Predictions of a model fitted to DFT for possibly hypothetical materials

ML-r2SCAN+rVV10 gives Br3ClZr2 [P-1] (evaluated at temperature T = 300 K) an isotopically pure lattice thermal conductivity of 5.7 W/(m K).
ML-DFT-HSE06 gives KPb [I41/acd] a predicted band gap of 0.69 eV.
ML-r2SCAN+rVV10 predicts that RbReO2F4 [P-421m] (remark: without LO-TO splitting) has a top optical phonon of 1001 cm-1.
ML-DFT-r2SCAN gives Ac4AuNaO8 [Cmmm] a bulk modulus of 110 GPa.
ML-r2SCAN+rVV10 predicts that glassy Sn-Ge (42 at.% Ge, balance Sn) (remark: a learned potential made the glass) has a formation energy of 0.21 eV/atom.
ML-DFT-r2SCAN gives NiZnAl4 [I4/mcm] a bulk modulus of 105 GPa.
ML-DFT-r2SCAN predicts that V_{Cu}^{0} in Cu2GeSTe3Zn [Cm] (Cu-rich growth conditions) has a defect formation energy of 0.16 eV.
ML-HSE06 + SOC predicts that the Al0.3125Ga0.6875As/indium phosphide heterojunction, (001) orientation, at the in-plane lattice constant of GaAs (remark: this method failed a lab check) has an electron barrier from the first layer into the second of -0.40 eV.